Rough figures, taken from calculations and perturbed at random

Within approximate HSE06, the complex formed by a substitutional carbon impurity at the oxygen site and a substitutional silicon impurity at the hafnium site in ferroelectric orthorhombic HfO2 is found to have an association energy for (C_{O}–Si_{Hf})[+2] from C_{O}[+2] + Si_{Hf}[0] (energy cost of separating the pair) of 2.62 eV. Within approximate HSE06, the complex formed by a substitutional boron impurity at the carbon site and an oxygen interstitial in 4H-SiC is found to have a (+1/-1) transition level above the valence band of 1.72 eV. A substitutional gallium impurity at the phosphorus site in zinc blende InP (F-43m) was studied in approximate HSE06, where its (-1/-2) double acceptor level above the valence band equals 1.31 eV. Interstitial lanthanum diffusion in SrTiO3 (I4/mcm) (tetragonal, q=+3) was studied in approximate HSE06 (remark: In r2SCAN a form with the displaced host atom further from the guest, or the host further rearranged, lies up to 0.8 eV below the lowest compact form), where its 3D migration energy barrier E_m equals 1.27 eV. Within approximate r2SCAN, interstitial bromine diffusion in SiO2 (P3221) (α-quartz, q=-1) (remark: The lowest form's or the saddle's largest moves, in the smaller cell and then in HSE06, add up to over 0.8 Å, so HSE06's value is less sure) is found to have a migration barrier along [0 0 1] of 0.03 eV. Within approximate HSE06, P on C's site next to Si on C's site in C (Fd-3m) is found to have an association energy for Fermi energy at the valence band edge (energy cost of separating the pair) of -2.17 eV. Within approximate r2SCAN, Si migration by the interstitial mechanism in MoS2 (P63/mmc) (bulk 2H, charge 0) is found to have an E_m in the (0 0 1) plane of 1.12 eV. Within approximate r2SCAN, C migration by the interstitial mechanism in Si3N4 (P63/m) (β-phase, charge -2) is found to have a migration barrier along [0 0 1] of 1.57 eV.